Crystal	Space group	Theory	Colour CIELAB (L*)
zirconium cobalt boride ZrCo5B2	#3	ML-DFT-r2SCAN	80.2
intermetallic InMg4Ni2	#136	ML-DFT-r2SCAN	84.6
B6Ba3Pt6Sr3Te4	#174	ML-DFT-r2SCAN	66.9
intermetallic CaCu2Ni2	#11	ML-DFT-r2SCAN	80.4
intermetallic Mg8GaNi2Rh2	#227	ML-DFT-r2SCAN	82.7
intermetallic Y3RhCu2	#123	ML-DFT-r2SCAN	71.5
intermetallic Fe2CuBi	#139	ML-DFT-r2SCAN	79.7
Ba2Cu4SnSb3	P-4m2	ML-DFT-r2SCAN	68.4
intermetallic V8Al3	#12	ML-DFT-r2SCAN	79.8
Sc6InBi2	P-62m	ML-DFT-r2SCAN	71.7
Sr4LiZrRu3	Pnma	ML-DFT-r2SCAN	76.0
Rh3SbTe	#26	ML-DFT-r2SCAN	78.0